These calculated values have been blurred a little, so none is exact.

Within the approximate r2SCAN+rVV10 with HSE06 band edges approximation, the conduction band offset (Mo0.25W0.75S2 relative to HfS2) for 1L-Mo0.25W0.75S2/1L-HfS2 takes the value 0.90 eV.
The pair binding energy (positive if bound) for neutral defects obtained with approximate DFT-HSE06 for C on Ga's site next to Si on Ga's site in wurtzite GaN (P63mc) is about 0.80 eV.
Within the approximate DFT-HSE06 approximation, the pair binding energy (positive if bound) for p-type limit, EF = Ev for the C_As–H_i pair in CuAu-I ordered GaInAs2 (#115, atomically ordered alloy) takes the value 1.2 eV.
In the case of Zn_Ga or Zn_In at the In0.25Ga0.75N/GaN(0001) interface (2.85 x 10^14 cm^-2), the E(Ga site, bulk In0.25Ga0.75N) − E(main interface site) from approximate DFT-HSE06 is -0.06 eV.
Applied to Sb in place of P at the interface of In0.5Al0.5P on In0.5Ga0.5P(001) (1.55×10¹⁴ per cm²), approximate DFT-HSE06 gives the interface segregation energy with respect to a bulk-like site in In0.5Ga0.5P as -0.04 eV.
Checked the approximate DFT-r2SCAN ΔE vs. main interface site (Ga site, 3rd atomic layer of GaAs) for B in place of Ga or In at the interface of In0.25Ga0.75As on GaAs(001) (1.56×10¹⁴ per cm²) and got 0.02 eV.
With exchange and correlation described by approximate r2SCAN+rVV10 with HSE06 band edges, the conduction band offset (In2Se3-oct relative to GeH) for 1L-In2Se3-oct/1L-GeH (remark: unreliable, as it has next to no gap) is about -1.5 eV.
The approximate DFT-HSE06 value of the pair binding energy (positive if bound) for n-type limit, EF = Ec for S on As's site next to a vacancy of Ga in zinc-blende GaAs (F-43m) (remark: v_Ga can rearrange into a lower defect) is 1.41 eV.
For K interstitial migration in β-Ga2O3 (singly positive), the migration barrier along [0 1 0] expected from approximate DFT-r2SCAN is about 0.62 eV.
Using approximate DFT-r2SCAN, we find that the ΔE_seg (bulk Si → interface) for the hydrogen interstitial defect at the interface formed by Si0.5Ge0.5 on the (110) face of silicon (0.6 x 10^14 cm^-2) (remark: the alloy is an ordered stand-in) is -0.04 eV.
The approximate r2SCAN (VASP) functional places the grain boundary segregation energy per defect for the Σ27(115) boundary of Co co-doped with H (interstitial sites 1 and 3) and P (small-volume substitutional site) at -0.3 eV.
The table lists the approximate DFT-HSE06 energy barrier for three-dimensional migration for Br interstitial migration in zinc-blende ZnS (singly negative) as about 0.4 eV.
In approximate HSE06+SOC, the valence band offset (In0.5Ga0.5P relative to GaAs0.625P0.375) associated with the InGaP (50% In)/GaAsP (37.5% P) interface on a (001) GaAs substrate is about -0.5 eV.
Applied to substitutional Zn on the Ge site at the GaAs/Ge(110) interface (1.46 x 10^14 cm^-2), approximate DFT-HSE06 gives the ΔE_seg (bulk Ge → interface) as about -0.21 eV.
